Machine-learning estimates, not calculations

When the vacancy-Ba pair (V_Si–Ba_Si) in β-Si3N4 is calculated with estimated HSE06 hybrid DFT, the complex binding energy (energy cost of separating the pair) for neutral defects is 4.19 eV. We ran ML-predicted HSE06 hybrid DFT on the H-S pair (H_i–S_O) in polar orthorhombic HfO2 (Pca21) and found that its complex binding energy (energy cost of separating the pair) for (S_O–H_i)^• formed from S_O^× + H_i^• is 0.3 eV.